Approximate values from a learned model for real and hypothetical materials (not calculations)

When BrZn₁₂ (#139) is calculated with ML-DFT-r2SCAN, the plasma energy is 6.20 eV.
When Cd₂ClF₇Fr₄O₈Ta₂ (#5) is calculated with ML-DD-RSH-CAM with spin-orbit coupling, the predicted E_gap is 7.31 eV.
We ran ML-DFT-HSE06 on Li₂MnO₆Ru (#5) and found that its predicted E_gap is 1.43 eV.
We ran ML-r²SCAN+rVV10 with HSE06 band edges on a film of NaCl-type ThP (100) on enargite-type Cu₃PSe₄ (010) (remark: this method failed a lab check) and found that its n-type barrier height is 0.42 eV.
When an InAs/InGaN (In fraction 0.5) heterostructure on InP(001) is calculated with ML-HSE06 with spin–orbit coupling (remark: this method failed a lab check), the E_v(first layer) - E_v(second layer) is 0.64 eV.
We ran ML-r²SCAN+rVV10 on Si₁₆As₁₀Te₇₄ glass (at.%) (remark: a learned potential made the glass) and found that its mass density ρ_m is 5.01 g cm⁻³.
When La₂O₄Sn (#1) is calculated with ML-DFT-r2SCAN, the formation energy is -3.00 eV per atom.
When C₁₈Mn₁₃Y₁₀ (#217) is calculated with ML-DFT-r2SCAN, the shear elastic modulus is 101 GPa.
When YB₆ (111) (calcium hexaboride type) covered by Pt (001) is calculated with ML-r²SCAN+rVV10 (remark: this method failed a lab check), the work of separation is 3.71 J/m².
When a film of monoclinic Ni₃Sn₄ (001) on cubic Mg₂Sn (111) is calculated with ML-r²SCAN+rVV10 with HSE06 band edges (remark: this method failed a lab check), the n-type barrier height is 0.09 eV.
When O₆PtSrTl₂ (#14) is calculated with ML-DFT-r2SCAN, the effective mass of holes is 2.46 mₑ.
When a Si₀.₀₃₁₂₅Ge₀.₈₇₅Sn₀.₀₉₃₇₅/Si heterostructure on Sn(110) is calculated with ML-HSE06 with spin–orbit coupling (remark: this method failed a lab check), the E_c(second layer) - E_c(first layer) is -0.05 eV.
We ran ML-DFT-r2SCAN on crystalline W₃Ir on top of a-ZrO₂, with 4.5 interfacial O atoms per nm² (remark: a learned potential made the glass; this method failed a lab check) and found that its gate electrode EWF is 4.46 eV.
We ran ML-r²SCAN with HSE06 band edges on Al_Zn in Se₄Tl₂Zn₃ (#72) (at the defect's most favorable μ limit) (remark: further charges may be stable) and found that its E_form (E_F at midgap) is 0.06 eV.
When Ba₇BiN₂Sb₂ (#26) is calculated with ML-r²SCAN+rVV10, the shear elastic modulus is 17.8 GPa.
We ran ML-DFT-HSE06 on Al₇H₉N (#43) and found that its predicted E_gap is 0.95 eV.
We ran ML-DFT-r2SCAN on CaMg₂ on SiGe (001) and found that its interfacial energy γ is -0.21 J/m².
When a film of cubic RuSi (100) on rhombohedral Ba₃As₂O₈ (0001) is calculated with ML-r²SCAN+rVV10 with HSE06 band edges, the E_v(film) - E_v(substrate) is 3.83 eV.
When N_O in O₂₀Sr₅Ta₆ (#8) is calculated with ML-r²SCAN with HSE06 band edges (remark: further charges may be stable), the (0/−) defect level above the top of the valence band is 1.53 eV.
When the (001) surface of Sc3Ag2Sn4 (C2/m) is calculated with ML-DFT-r2SCAN, the surface energy is 0.79 J/m².
When HfN₅SrY₃ (#133) is calculated with ML-DFT-r2SCAN, the effective mass of holes is 0.68 mₑ.
When the (114) surface of Cr3Tl (P-4m2) is calculated with ML-DFT-r2SCAN, the E_vac − E_F is 4.10 eV.
When BeHgLiS₄Sn (#82) is calculated with ML-DFT-HSE06, the predicted E_gap is 0.56 eV.
We ran ML-r²SCAN and r²SCAN+rVV10 on TeSe (P1) and found that its electronic contribution to the dielectric constant is 17.7.
We ran ML-DFT-r2SCAN on Al₃CaRh₄ (#123) and found that its predicted E_gap is 0.00 eV.
We ran ML-r²SCAN+rVV10 with HSE06 band edges on MgSiN₂ (010) (β-NaFeO2 type) covered by Cu (111) and found that its n-type barrier height is 2.96 eV.
We ran ML-DFT-HSE06 on Na3P (P63/mmc) and found that its predicted E_gap is 1.10 eV.
When the interchange of one Te atom and one Hf atom in HfTe (#187) (charge: 0) is calculated with ML-DFT-r2SCAN, the energy cost of swapping two nearby atoms is 5.45 eV.
When Nb12Ga (R-3m) is calculated with ML-DFT-r2SCAN, the predicted E_gap is 0.00 eV.
When BiY2O3F3 (P2/c) is calculated with ML-DFT-r2SCAN, the shear elastic modulus is 50 GPa.
We ran ML-r²SCAN+rVV10 with HSE06 band edges on a film of tetragonal AlInP₂ (100) [zincblende (110)] on monoclinic Cu₂SiS₃ (010) and found that its E_v(film) - E_v(substrate) is -0.22 eV.
When an isolated Rh solute atom in bcc Cu is calculated with ML-DFT-r2SCAN, the solution enthalpy referenced to the pure solute element is 0.02 eV.